Surrogate-model predictions

1. tantalum dioxide (100) (P4_2/mnm) deposited on platinum silicide (100) (Pnma): estimated r2SCAN+rVV10 work of separation 1.48 J/m2
2. tantalum tetratelluride (100) (P4/mcc) deposited on gold (110) (Fm-3m): estimated r2SCAN+rVV10 work of separation 1.02 J/m2
3. MgPd (111) (Pm-3m) deposited on tantalum diboride (0001) (P6/mmm): estimated r2SCAN+rVV10 work of separation 3.37 J/m2
4. Ru7B3 (0001) (P6_3mc) deposited on cobalt (111) (Fm-3m): estimated r2SCAN+rVV10 work of separation 4.67 J/m2